Surrogate-model predictions

| formula | method | remark | result |
|---|---|---|---|
| I4/mmm Hf3Te2(001) on Pm-3m HoHg(111) | ML-r²SCAN+rVV10 | - | work of separation per unit area 1.25 J/m2 |
| CuCrO$_{2}$(01-12) [R-3m] on Ba$_{2}$SnO$_{4}$(001) [I4/mmm] | ML-r²SCAN+rVV10 | - | work of separation per unit area 0.89 J/m2 |
| Nb$_{3}$Si$_{2}$(100) [P4/mbm] on Ca$_{3}$PN(110) [Pm-3m] | ML-r²SCAN+rVV10 | this method failed a lab check: work of separation | work of separation per unit area 1.97 J/m2 |
| P4/nmm Bi2OS2(001) on R-3m NaYS2(10-14) | ML-r²SCAN+rVV10 | - | work of separation per unit area 0.84 J/m2 |
| YB$_{6}$(110) [Pm-3m] on Sr$_{2}$Nb$_{2}$O$_{7}$(010) [Cmc2$_{1}$] | ML-r²SCAN+rVV10 | this method failed a lab check: work of separation | work of separation per unit area 1.96 J/m2 |
| P6222 NbSi2(10-11) on R-3c GaF3(01-12) | ML-r²SCAN+rVV10 | this method failed a lab check: work of separation | work of separation per unit area 0.97 J/m2 |
| MoP$_{2}$(010) [Cmc2$_{1}$] on W$_{2}$C(111) [Pbcn] | ML-r²SCAN+rVV10 | - | work of separation per unit area 3.45 J/m2 |
| P63/mmc Be(10-10) on Fm-3m Pb(100) | ML-r²SCAN+rVV10 | - | work of separation per unit area 1.39 J/m2 |
| HfB$_{2}$(10-11) [P6/mmm] on Bi$_{2}$Se$_{3}$(0001) [R-3m] | ML-r²SCAN+rVV10 | this method failed a lab check: work of separation | work of separation per unit area 1.14 J/m2 |
| Rb$_{2}$O(110) [Fm-3m] on SrF$_{2}$(110) [Fm-3m] | ML-r²SCAN+rVV10 | - | work of separation per unit area 0.67 J/m2 |
| Ta(110) [Im-3m] on Ag$_{3}$AsS$_{4}$(010) [Pmn2$_{1}$] | ML-r²SCAN+rVV10 | this method failed a lab check: work of separation | work of separation per unit area 3.51 J/m2 |
| MoO$_{3}$(100) [Pnma] on BaTiO$_{3}$(110) [P4mm] | ML-r²SCAN+rVV10 | - | work of separation per unit area 0.41 J/m2 |
| Al(111) [Fm-3m] on Hf$_{3}$Ge$_{2}$(110) [P4/mbm] | ML-r²SCAN+rVV10 | - | work of separation per unit area 2.95 J/m2 |
| TaB$_{2}$(10-11) [P6/mmm] on TaC(100) [Fm-3m] | ML-r²SCAN+rVV10 | - | work of separation per unit area 2.25 J/m2 |
| La(100) [Fm-3m] on ZrNi$_{3}$(10-10) [P6$_{3}$/mmc] | ML-r²SCAN+rVV10 | - | work of separation per unit area 3.3 J/m2 |
| P63/mmc PtSn(10-11) on I-42d AgInS2(110) | ML-r²SCAN+rVV10 | this method failed a lab check: work of separation | work of separation per unit area 1.31 J/m2 |
| V(110) [Im-3m] on InN(11-20) [P6$_{3}$mc] | ML-r²SCAN+rVV10 | this method failed a lab check: work of separation | work of separation per unit area 4.26 J/m2 |
| TaN(10-11) [P-62m] on MoSe$_{2}$(0001) [P6$_{3}$/mmc] | ML-r²SCAN+rVV10 | this method failed a lab check: work of separation | work of separation per unit area 0.6 J/m2 |
| FeSn(0001) [P6/mmm] on TaSb$_{2}$(001) [C2/m] | ML-r²SCAN+rVV10 | - | work of separation per unit area 3.17 J/m2 |
| Os(0001) deposited on Si-terminated V$_{3}$Si(111) | ML-r²SCAN+rVV10 | this method has passed no lab check, and failed one on pairs that react | interface separation energy 4.77 J/m2 |
| NbN(100) [Fm-3m] on NbIr(101) [P4/mmm] | ML-r²SCAN+rVV10 | - | work of separation per unit area 2.98 J/m2 |
| Y$_{5}$Ge$_{3}$(0001) [P6$_{3}$/mcm] on Ag$_{5}$SbS$_{4}$(110) [Cmc2$_{1}$] | ML-r²SCAN+rVV10 | this method failed a lab check: work of separation | work of separation per unit area 2.49 J/m2 |
| TiAlN$_{2}$(110) [P4/mmm] [rock salt (100)] on Te(10-10) [P3$_{1}$21] | ML-r²SCAN+rVV10 | this method failed a lab check: work of separation | work of separation per unit area 0.81 J/m2 |
| GaN(110) [F-43m] on ScNiBi(110) [F-43m] | ML-r²SCAN+rVV10 | - | work of separation per unit area 1.96 J/m2 |